Neural-network predictions for possibly hypothetical materials:

ML-r2SCAN+rVV10 predicts that amorphous Nb₂O₅-La₂O₃-SiO₂ (molar ratio 52.3:34.6:13.1) (remark: a learned potential made the glass) has a density ρ of 5.2 g/cc.